Estimates, from a fitted model

Each compound, then its ML-estimated heat of formation [eV/atom]
K0.49Na0.51MgF3 is -3.6
Ca0.03Sr0.97Zn5 is -0.23
C6Hg2 is 0.50
PdBr is -0.36
MgDy2H8 is -0.52
Be9GaSb7 is -0.05
HoH0.37O1.63 is -3.4
Sc23C6 is -0.46
Co3O is -0.46
SnCl4 is -1.1
PrInMoO6 is -2.5
Gd2ZnNi is -0.37
Ce2FeN3 is -1.5
LiYbVGaO6 is -2.8
Ba3O4 is -2.6
TeCl2 (Cmce, No. 64) is -0.51
CrCl is -0.9
AgSb2 is 0.01
SrScI4 is -1.6
NaHCl2 is -1.4
Ag2Br is -0.27
Ca2Cd (I4/mmm, No. 139) is -0.25
Zr2P2O is -2.0
MgPt2 is -0.60